A fitted model's guesses for real and hypothetical materials (not first-principles results)

Compound & Symmetry & Case & Functional & Result \\
\hline
Mg2Ti3N4 & P-3m1 & (01-13)-oriented surface & an ML model of the study of adsorption in HSE06 (starting from r2SCAN's structures) & adsorption energy of Cl by HSE06 -2.63 eV \\
Zr4PTe4 & C2/m & (310)-oriented surface & an ML model of the study of adsorption in HSE06+D4 (starting from r2SCAN's structures) & adsorption energy of H2O by HSE06+D4 -0.84 eV \\
CsAuBiBr & P-3m1 & (10-11)-oriented surface & ML-r²SCAN & adsorption energy of H2O by r2SCAN -0.49 eV \\
Nb3Ni3PtAlGe4 & Pm & (101)-oriented surface & ML-r²SCAN & adsorption energy of Cl by r2SCAN -2.02 eV \\
NaIr4Si4 & P4/mmm & (110) surface & ML-RPBE & adsorption energy of CH3 by RPBE 0.43 eV \\
Y6Ir5Ag & Immm & (101)-oriented surface & ML-RPBE & adsorption energy of O by RPBE -1.68 eV \\
Ca3Sb & P4/nmm & (001)-oriented surface & ML-RPBE & adsorption energy of N by RPBE -0.97 eV \\
FeN & P6_3mc & (10-10)-oriented surface & ML-BEEF-vdW, on RPBE's structures & adsorption energy of H by BEEF-vdW -0.49 eV \\
NiP3 & Pm-3m & (111) surface & ML-r²SCAN & adsorption energy of C by r2SCAN 3.48 eV \\
V2Co & I4/mmm & (110)-oriented surface & ML-RPBE & adsorption energy of CO by RPBE -2.20 eV \\
K2RaTa2O7 & I4/mmm & (001)-oriented surface & ML-RPBE & adsorption energy of H by RPBE 0.88 eV \\
LiCuGa2 & Fm-3m & (110)-oriented surface & ML-RPBE & adsorption energy of H by RPBE 0.16 eV \\
VNiSi & Pnma & (210)-oriented surface & ML-RPBE & adsorption energy of O by RPBE -0.96 eV \\
Rh2Au & C2/m & (100)-oriented surface & an ML model of the study of adsorption in HSE06 (starting from r2SCAN's structures) & adsorption energy of OH by HSE06 1.08 eV \\
RhPdSb2 & P-3m1 & (01-12)-oriented surface & ML-RPBE & adsorption energy of COOH by RPBE -0.12 eV \\
Ir4Re3Bi & Pmmm & (001) surface & ML-RPBE & adsorption energy of N by RPBE 1.14 eV \\
Fe6Be2B & P-62m & (20-21)-oriented surface & ML-RPBE & adsorption energy of CO by RPBE -1.62 eV \\
Ho2P & Fmmm & (115) surface & ML-RPBE & adsorption energy of CO by RPBE -2.73 eV \\
Ir3Pt3SnSi2 & P-6 & (11-21)-oriented surface & an ML model of the study of adsorption in HSE06 (starting from r2SCAN's structures) & adsorption energy of S by HSE06 -1.79 eV \\
PtSbTe & P2_13 & (100)-oriented surface & ML-r²SCAN & adsorption energy of Cl by r2SCAN -0.40 eV \\
GeNi6Si4 & P-6m2 & (20-21)-oriented surface & ML-BEEF-vdW, on RPBE's structures & adsorption energy of S by BEEF-vdW -1.34 eV \\
Ca2Pt3Au & Fd-3m & (100)-oriented surface & ML-r²SCAN & adsorption energy of CO by r2SCAN -2.13 eV \\
Ca2Fe3O8 & C2/m & (110)-oriented surface & an ML model of the study of adsorption in HSE06 (starting from r2SCAN's structures) & adsorption energy of OH by HSE06 1.11 eV \\
Ni3Ga13 & P4/mmm & (001)-oriented surface & ML-RPBE & adsorption energy of C by RPBE 3.41 eV \\
Sr2AgGe & P2_1/m & (10-1)-oriented surface & ML-RPBE & adsorption energy of CO by RPBE -0.79 eV \\
Y2TiPd9 & P4/mmm & (001) surface & ML-RPBE & adsorption energy of O by RPBE 0.04 eV \\
Ti2SiAs & Pbca & (011) surface & an ML model of the study of adsorption in HSE06 (starting from r2SCAN's structures) & adsorption energy of CO by HSE06 -1.49 eV \\
Au3GeTe4 & I-42m & (001) surface & an ML model of the study of adsorption in HSE06+D4 (starting from r2SCAN's structures) & adsorption energy of S by HSE06+D4 0.51 eV \\
K2PdSb2 & Cmcm & (041)-oriented surface & ML-r²SCAN & adsorption energy of O by r2SCAN 0.28 eV \\
Ni15PdAg4 & P4/mmm & (115)-oriented surface & an ML model of the study of adsorption in HSE06+D4 (starting from r2SCAN's structures) & adsorption energy of H by HSE06+D4 -0.77 eV \\
LiNi2Ge & P4/mmm & (111)-oriented surface & ML-RPBE & adsorption energy of H by RPBE -0.60 eV \\
Fr4AsP3 & I-42m & (110)-oriented surface & ML-r²SCAN & adsorption energy of C by r2SCAN 3.89 eV \\